crystal	space group	case	method	remark	result
CoGa3 on AlGaN2(0001)	-	-	ML-r²SCAN with HSE06 band edges	this method failed a lab check	Schottky barrier height for electrons 1.72 eV
a-Al₀.₅₇Sc₀.₄₃Ox	-	-	ML-r²SCAN+rVV10	a learned potential made the glass	formation energy -3.48 eV per atom
body-centered cubic Ta	-	dilute Zr impurity	ML-r²SCAN	-	impurity solution energy relative to its pure element 0.67 eV
Fr2Au2SnS4	P-1	Au vacancy, in the growth that favours it most	ML-r²SCAN+rVV10 with HSE06 band edges	further charges may be stable	formation energy with the Fermi level at midgap 0.59 eV
MgCr₃O₉	Cc, No. 9	neutral oxygen monovacancy (V(O)), oxygen-rich environment	ML-r²SCAN	-	E_f 1.98 eV
Sc₂WN₄	R-3, No. 148	-	ML-r²SCAN, quasi-harmonic to first order	-	mean linear thermal expansion coefficient at room temperature from r2SCAN 2.6 ppm/K
V₆CuAl₅	Immm, No. 71	-	ML-r²SCAN	-	unscreened plasma frequency 2.52 eV
BaIn₂(P₂O₇)₂	C2/c, No. 15	-	ML-r²SCAN	-	static k value 8.3